MnCu6Zn in C2/m by ML-r²SCAN => Drude plasma frequency 5.55 eV
R-3m GeSb2Te4(0001) on Pna21 CdP2(010), fit 3 by ML-r2SCAN+rVV10 with HSE06 band edges => valence-band offset (GeSb2Te4 minus CdP2) 0.20 eV